These calculated values have been blurred a little, so none is exact.

The energy relative to the main interface site (in place of Si, in the sixth atomic layer of Si0.25Ge0.75) obtained with approximate r²SCAN for In_Ge or In_Si at the Ge/Si0.25Ge0.75(001) heterointerface (2D concentration of 1.59×10¹⁴ atoms per cm²) (remark: the alloy is an ordered stand-in) is 0.1 eV.
The predicted binding energy (positive if they attract) (between neutral defects) for Al on Zn's site next to In on Zn's site in wurtzite ZnO (P63mc), using approximate HSE, is about -0.57 eV.
For orthorhombic RbO(011) on a rhombohedral NaHoS2(0001) substrate (remark: 4f levels left out), the approximate r²SCAN+rVV10 with HSE06 band edges conduction offset (film less substrate) is about 1.41 eV.
With exchange and correlation described by approximate r²SCAN, the unrelaxed work of separation for crystalline TaN on amorphous ZrO2 with 7 O/nm² between them (remark: a learned potential made the glass) is about 3.90 J/m².
The approximate r²SCAN (VASP, on a learned potential's structure, cutoff ev: 450, mesh ang: 32) functional places the segregation energy per defect for the Ir Σ17(223) GB with interstitial H (site 2) and C (site 3) and substitutional N (loose site) and P (tight site) at about -1.0 eV.
